Source of all values: a machine-learned model estimating the named method's output, not calculations or measurements. Some random noise has been added.

For an extra C atom between lattice sites at the boundary between Si(111) and a film of Y (remark: an idealized interface), the segregation energy per atom (most stable interface position minus a position inside the semiconductor) at the surrogate r2SCAN level of theory is -3.6 eV.
System: an interstitial Zr atom at the interface of TiAl on Si(111) (remark: an idealized interface); functional: surrogate r2SCAN; dopant segregation energy (best interface site relative to the semiconductor interior, negative if the interface is preferred): -2.5 eV.
In surrogate r2SCAN, the dopant segregation energy (best interface site relative to the semiconductor interior, negative if the interface is preferred) associated with O at an interstitial site at the plane of contact between amorphous La2O3 and Ge(001) (remark: an idealized interface; a learned potential made the glass) is about -0.9 eV.
Checked the surrogate r2SCAN dopant segregation energy (positive if the dopant prefers the semiconductor interior to every interface site) for the Au interstitial at the amorphous In0.9P0.1O1.6/Si(001) interface (remark: an idealized interface; a learned potential made the glass) and got -2.1 eV.
System: a pair of adjacent defects in β-Ga2O3 comprising the Ca-on-Ga substitution and the Y_Ga substitutional defect; functional: surrogate HSE06; binding energy (cost of moving the two defects far apart, all species neutral): about -0.59 eV.
With the surrogate r2SCAN+rVV10 functional, the relaxed separation work (lower of the values for leaving the impurity on the film or on the substrate) for In(101) in contact with Si2N2O(010) (sinoite structure) across an interface containing 5.8e14 C atoms per square centimetre (remark: this method failed its lab check) works out to 0.48 J/m².
System: the nearest-neighbour configuration of the Ge vacancy and the Ni_Si substitutional defect in SiGe; functional: surrogate HSE06; pair binding strength (energy by which the neutral pair lies below its separate neutral constituents): about 1.6 eV.
The table lists the surrogate HSE06 defect binding energy (pair and separate parts all uncharged, positive means bound) for the C_i defect adjacent to substitutional Y on the Si site in SiGe as about 1.39 eV.
Density functional theory with surrogate r2SCAN puts the best-site segregation energy (interface minus semiconductor interior) for one Mg atom in place of a host Si atom at the Si(110) face beneath a layer of Zr3Au (remark: an idealized interface) at -3.1 eV.
For H at an interstitial site at the interface between Bi (arsenic type) and Ge(111) (remark: an idealized interface), surrogate r2SCAN gives the segregation energy per atom (most stable interface position minus a position inside the semiconductor) as -0.8 eV.
Density functional theory with surrogate r2SCAN puts the dopant segregation energy (positive if the dopant prefers the semiconductor interior to every interface site) for interstitial Ag at the interface that Si(001) forms with TaAl3 (remark: an idealized interface) at about -1.35 eV.
Result for an interface between Y3Si5 and Ge(110) containing the Cr_i defect (remark: an idealized interface), surrogate r2SCAN level, minimum segregation energy (interface minus semiconductor interior, at the most favourable site): about -2.3 eV.
The neutral complex binding energy obtained with surrogate HSE06 for a pair of adjacent defects in θ-Al2O3 comprising the O vacancy and a single Sr atom replacing Al is 5.77 eV.
System: SiGe, ordered as zinc blende (the real alloy is random) containing Sn at a site normally held by Si and an interstitial Co atom as nearest neighbours; functional: surrogate HSE06; defect binding energy (pair and separate parts all uncharged, positive means bound): about 0.2 eV.
Note that the surrogate HSE06 neutral complex binding energy for the Fe interstitial next to a single Nb atom replacing Be in BeO is 0.07 eV.
Question: For the Zn-on-Si substitution at the buried interface of RhGa-covered SiGe(110) (remark: an idealized interface), what is the segregation energy per atom (most stable interface position minus a position inside the semiconductor) in surrogate r2SCAN? Answer: -0.9 eV.
